Estimated by a model fitted to DFT

formula  functional  work of separation [J/m²]
Im-3m Na(100) on P63/mmc Zr(10-11)  estimated r²SCAN+rVV10  1.11
LaMg(110) deposited on CuAu₃(111)  estimated r²SCAN+rVV10  2.81